Estimates, from a fitted model

# ML-estimated refractive index; ML-estimated thermal conductivity [W/(m K)]; ML-estimated bandgap [eV]; ML-estimated polycrystalline Young's modulus [GPa]
Mn3Al2(SeO4)3 | 1.8 2.3 4.16 114
NaMn0.06Co0.94Te2 | 3.5 3.3 0.33 44.8
K6PbO5 | 1.8 1.6 2.32 47.4
In0.63Ga0.37N | 2.6 31 1.54 184
K2Mn2O12Se3 | 1.7 1.8 3.00 51
Li2Ca(SiS3)2 | 2.1 1.5 3.99 55
H8SeI6N2 | 2.2 0.9 1.78 12.8
BaHo2Cd0.6Zn0.4O5 | 2.0 1.6 4.23 160
In0.973S0.15Se0.85 | 2.9 3.1 1.37 40.8
In0.5Sm1.5O3 | 2.0 4.1 4.34 152
La3Ta3SnPb2Se15 | 3.5 0.57 0.94 58
Ca4SiAs4 | 3.2 1.9 1.34 75
PbIn6Se1.5Te8.5 | 3.2 0.60 0.97 33.1
MgSeO4 | 1.7 5.2 5.28 111
I2O7 | 2.0 5.6 3.11 58
P4/nmm Na2GaH4ClO4 | 1.5 2.1 5.60 41.3
NaCdBr3(H2O)2 | 1.7 0.9 4.58 21.5
Na3K3In2F12 | 1.4 1.9 7.20 46.6
K2CaFeBrF6 | 1.5 2.2 2.93 50
KNa2BrN2 | 1.7 1.7 2.99 32.5
P2_13 Na2Ni2Mo3O12 | 1.9 2.6 2.53 80
Na2FeS2O12H8 | 1.5 1.4 3.55 44.8
K3PO4 | 1.5 1.6 6.10 42.4
Rb2MgPdF6 | 1.5 2.8 3.35 91